These calculated values have been blurred a little, so none is exact

When an Al atom occupying a B site beside substitutional Al on the B sublattice in bulk hexagonal BN is calculated with approximate HSE06 (remark: Al_B–Al_B(0) has rearranged away from the named sites; Al_B–Al_B(-1) has rearranged away from the named sites), the position of the 0/-1 level above the VBM is 4.34 eV.